Estimated by a model fitted to DFT

crystal & theory & remark & work per unit area to separate the interface into two free surfaces [J/m^2] \\
\hline
cubic LaRu2(111) grown on α-Mg3Sb2(0001) & ML-estimated r²SCAN+rVV10 & this method failed a lab check: work of separation & 2.22 \\
cubic ZrN(100) grown on trigonal Ho2O2Se(0001) & ML-estimated r²SCAN+rVV10 & this method failed a lab check: work of separation & 1.85 \\